README: all listed values are machine-learned estimates of what the stated method would give and should not be cited as calculations or measurements. Some random noise has been added.

With exchange and correlation described by ML-estimated HSE06, the defect-defect binding energy for the first-neighbour pair formed by an extra Ni atom between lattice sites and one Cr atom in an interstitial position in monoclinic ZrO2 (remark: all defects neutral) is about 0.1 eV.
The neutral binding energy (referenced to the two isolated neutral defects, positive if pairing is favoured) obtained with ML-estimated HSE06 for the first-neighbour pair formed by the Ag-on-Si substitution and the Sn_Si substitutional defect in silicon is 0.0 eV.
ML-estimated r2SCAN predicts the segregation energy (negative when the best interface site is more stable than a site inside the semiconductor) for the Ag interstitial at the boundary between Si(111) and a film of TiCu2Al (remark: an idealized interface) to be -1.8 eV.
The ML-estimated HSE06 prediction for the pair dissociation energy (energy needed to split the neutral pair into isolated neutral defects) of a defect pair in monolayer MoTe2 with a single S atom replacing Mo next to the Fe adatom is 1.6 eV.
For the Cu(001)/ζ-Fe2N-type V2C(111) interface after the addition of F impurities at 2.2e14 cm⁻² (remark: not checked against measurements), the relaxed work of separation at the ML-estimated r2SCAN level of theory is about 1.9 J/m².
In the case of the first-neighbour pair formed by the Nb_i defect and one Ti atom in an interstitial position in BN (F-43m), the defect binding energy (pair and separate parts all uncharged, positive means bound) from ML-estimated HSE06 is 4.0 eV.
The ML-estimated HSE06 result for the association energy (energy released on pairing, with all species neutral) of In at a site normally held by Ge directly beside the Hf interstitial in SiGe (F-43m) is 1.4 eV.
Estimated segregation energy (minimum dopant energy over interface sites minus its energy within the semiconductor) for the Nb_i defect at the interface that Ge(110) forms with HfSi (remark: an idealized interface) (ML-estimated r2SCAN): -3.01 eV.
Within the ML-estimated HSE06 approximation, the binding energy for the first-neighbour pair formed by a single S atom replacing Ge and a substitutional Hf atom in Ge (Fd-3m) (remark: all defects neutral) takes the value 1.9 eV.
Property: relaxed work of separation; system: Cu(111) on La2SiO5(100) (X1 oxyorthosilicate structure) with an amount of Cr equivalent to 0.39 ML between them (remark: not checked against measurements); ML-estimated r2SCAN value: 1.2 J/m2.
For TiO2-ended SrTiO3(001) (cubic perovskite structure) coated with NiAl(110), with B at 0.38 monolayer coverage at the boundary (remark: this method failed a lab check: a work of adhesion's change between two substrates), the impurity-modified work of separation expected from ML-estimated r2SCAN+rVV10 is about 2.1 J/m².
With exchange and correlation described by ML-estimated r2SCAN+rVV10, the relaxed film-substrate work of separation for the Pt(111)/CaF2(111) (fluorite structure) interface after the addition of 5.6 B atoms per square nanometre (remark: this method failed a lab check: a work of adhesion's change between two substrates) is about 0.7 J/m2.
Our ML-estimated r2SCAN estimate of the relaxed separation work (lower of the values for leaving the impurity on the film or on the substrate) for an overlayer of Ta(110) on rock salt-type ZrN(001) with 5.7e14 atoms/cm² of H at the buried interface (remark: not checked against measurements) is 1.97 J/m2.
ML-estimated HSE06 | the SbAsV complex in Ge (remark: all defects neutral) | total cluster binding energy | about 2.9 eV
The work of separation (relaxed separated slabs minus the joined interface, per unit area, with the impurity on its preferred side) obtained with ML-estimated r2SCAN+rVV10 for an interface holding an amount of F equivalent to 0.85 ML between Pt(111) and rock salt-type MgO(110) (remark: this method failed a lab check: a work of adhesion's change between two substrates) is about 1.86 J/m².
